Properties predicted by machine learning (not calculations):

Crystal & Symmetry & Method & Remark & Result \\
\hline
CrPd₄ & I4/m & ML-DFT (r2SCAN) & - & electron-phonon resistivity at 300 K 34.0 uOhm cm \\
AlAs/AlAsP (P content 93.75%) interface grown on InP(001) & - & ML-HSE06 with spin–orbit coupling & this method failed a lab check & electron barrier from AlAs into AlAs₀.₀₆₂₅P₀.₉₃₇₅ -0.35 eV \\
Ba(110) on Ca-terminated CaSnO₃(010) & - & ML-r2SCAN+rVV10 with HSE06 band edges & - & Φ_Bn -0.11 eV \\
LiMgBO₃ & Cc & ML-HSEsol & - & ε_∞ 2.47 \\